Estimates only: a machine-learned model predicted what each named method would give, and no value below is a calculation or measurement. Some random noise has been added.

The ML-estimated r2SCAN data give the bulk-to-interface transfer energy (dopant energy at the best interface site minus that in the semiconductor) for Ga substituting for Si at the interface of Mo3Ge (A15) on Si(110) (remark: an idealized interface) as about -1.23 eV.
If ML-estimated HSE06 is used for one C atom in an interstitial position directly beside H on the Ge sublattice in SiGe, ordered as zinc blende (the real alloy is random), the resulting binding energy (energy released when two neutral defects form a neutral pair) is 3.88 eV.
Here the neutral-pair binding energy for the first-neighbour pair formed by one F atom in an interstitial position and H on the O sublattice in GeO2 (P3121) is given by ML-estimated HSE06 as 3.14 eV.
For the bulk-to-interface segregation energy for Sb occupying one Si site placed at the Sc5Si3-on-SiGe(001) interface (remark: an idealized interface), the ML-estimated r2SCAN value is about -0.7 eV.
The ML-estimated HSE06 result for the pair binding energy of the first-neighbour pair formed by interstitial Al and substitutional As on the O site in CeO2 (Fm-3m) (remark: all defects neutral) is 1.24 eV.
Going by ML-estimated HSE06, the association energy (energy released on pairing, with all species neutral) for the nearest-neighbour configuration of substitutional Sc on the Zn site and the Ti interstitial in InGaZnO4 (P2/m) should be -0.9 eV.
The short answer is that the ML-estimated r2SCAN dopant segregation energy for the Sc2Pt (relaxed from COD 2106085)/Si(110) interface with interstitial Fe (remark: an idealized interface) is -1.8 eV.
The ML-estimated r2SCAN interfacial work of separation for the Sn(100)/rock salt-type LiF(001) interface with 0.62 ML of Cl (remark: not checked against measurements) is 0.03 J/m2.
System: a pair of adjacent defects in zinc-blende InP comprising Cl substituting for P and C on the In sublattice; functional: ML-estimated HSE06; neutral-pair binding energy (positive when the pair is more stable than its separate neutral parts): 1.1 eV.
If you need the interfacial segregation energy (energy at the preferred interface site, taking the semiconductor interior as zero) for an extra Ru atom between lattice sites at the junction of Zn and Si(111) (remark: an idealized interface), ML-estimated r2SCAN gives -2.07 eV.
Within ML-estimated HSE06, the binding energy (neutral pair relative to its separate neutral parts, positive if bound) for the Ga_Si substitutional defect in the first coordination shell of Fe occupying one Ge site in SiGe, ordered as zinc blende (the real alloy is random) comes to about -0.17 eV.
For the Hf interstitial at the interface of TaGe2 on Si(110) (remark: an idealized interface), the segregation energy per atom (most stable interface position minus a position inside the semiconductor) at the ML-estimated r2SCAN level of theory is -3.32 eV.
ML-estimated HSE06 puts the stepwise interstitial binding energy for a cluster of one C substituted next to a vacancy in Ge with the Ag interstitial attached (remark: all defects neutral) at 4.1 eV.
As for TiAl(101) in contact with Ti-ended Mn5Si3-type Ti5Si3(0001) across an interface containing N at 3.1 atoms per nm² (remark: not checked against measurements), the impurity-modified work of separation with ML-estimated r2SCAN comes out at 2.4 J/m2.
[ML-estimated HSE06] The neutral complex binding energy for a single Al interstitial next to substitutional La on the Si site in silicon is 3.1 eV.
What does ML-estimated HSE06 give for the pair binding energy (energy of the isolated neutral defects minus that of the neutral pair) of Au on the Hf sublattice as a nearest neighbour of interstitial Cl in HfSiO4? 2.6 eV.
Here the energy of segregation (dopant at the optimal interface site minus dopant in the semiconductor) for an interstitial Fe atom at the interface between Lu5Si3 (relaxed from COD 7222809) and Si(001) (remark: an idealized interface) is given by ML-estimated r2SCAN as -2.69 eV.
